Estimated by a model fitted to DFT

At the surrogate r2SCAN+rVV10 level, Cr(111) deposited on Hf(0001) shows a W_sep of 3.54 J/m².
At the surrogate r2SCAN+rVV10 level, Zn2PN3(100) deposited on PtF4(100) shows a W_sep of 1.18 J/m².
At the surrogate r2SCAN+rVV10 level, Sb(0001) on Mo2N(001) (anti-anatase structure) (remark: this method has passed no lab check, and failed one on pairs that react) shows a W_sep of 1.46 J/m².
According to surrogate r2SCAN+rVV10, TaSi2(0001) deposited on trigonal SiO2(10-10) (remark: this method failed a lab check: work of separation) has a W_sep of 2.66 J/m².
According to surrogate r2SCAN+rVV10, Al(111) deposited on MnTiO3(0001) (remark: this method failed a lab check: work of separation) has a W_sep of 1.98 J/m².
According to surrogate r2SCAN+rVV10, Fd-3m LaRu2(100) on Fd-3m PrPt2(110) has a W_sep of 3.61 J/m².
According to surrogate r2SCAN+rVV10, P6/mmm YSi2(10-11) on Pmmn Cu3Al(021) has a W_sep of 2.25 J/m².
At the surrogate r2SCAN+rVV10 level, MgB2(10-11) deposited on V2B3(010) shows a W_sep of 4.15 J/m².
At the surrogate r2SCAN+rVV10 level, TaO2(101) deposited on InVO4(010) (remark: this method failed a lab check: work of separation) shows a W_sep of 1.61 J/m².
According to surrogate r2SCAN+rVV10, Fd-3m SrPd2(111) on Pm-3m SrTl(100) has a W_sep of 1.82 J/m².
According to surrogate r2SCAN+rVV10, RbF(100) deposited on LiC(011) has a W_sep of 0.35 J/m².
At the surrogate r2SCAN+rVV10 level, LaScO3(001) deposited on SrF2(110) shows a W_sep of 1.03 J/m².
At the surrogate r2SCAN+rVV10 level, P6422 TaSi2(0001) on P6/mmm LaCu2(0001) shows a W_sep of 3.64 J/m².
At the surrogate r2SCAN+rVV10 level, CrB(010) deposited on CaS(100) (remark: this method failed a lab check: work of separation) shows a W_sep of 1.38 J/m².
At the surrogate r2SCAN+rVV10 level, Ni(100) deposited on Ta(100) shows a W_sep of 4.61 J/m².
At the surrogate r2SCAN+rVV10 level, Mg2Sn(110) deposited on BaS3(001) shows a W_sep of 1.2 J/m².
According to surrogate r2SCAN+rVV10, TiSe2(0001) deposited on ZrTe(10-11) has a W_sep of 1.44 J/m².
At the surrogate r2SCAN+rVV10 level, Im-3m Nb(111) on P21/c BaO2H2(001) (remark: this method failed a lab check: work of separation) shows a W_sep of 1.58 J/m².
At the surrogate r2SCAN+rVV10 level, Fm-3m Rh(100) on Fd-3m YRh2(110) shows a W_sep of 4.06 J/m².
According to surrogate r2SCAN+rVV10, VB(010) deposited on Cu3Au(100) has a W_sep of 4.16 J/m².
At the surrogate r2SCAN+rVV10 level, I4/mmm TiGa3(112) on Pm-3m ZrIr3(110) shows a W_sep of 4.45 J/m².
According to surrogate r2SCAN+rVV10, Ni2Si(100) deposited on AlB2-type YSi2(10-11) has a W_sep of 3.08 J/m².
According to surrogate r2SCAN+rVV10, MnF2(100) deposited on HoN(100) has a W_sep of 0.82 J/m².
According to surrogate r2SCAN+rVV10, P21/c Pd7Se2(001) on C2/m CoGe(110) has a W_sep of 2.77 J/m².